# Properties predicted by machine learning for possibly hypothetical materials (not simulated directly)

Calculations on amorphous La0.59Si0.41OxNy (N/(N+O) = 0.08) with an ML model of a learned potential yield a dens. of 5.03 g cm⁻³.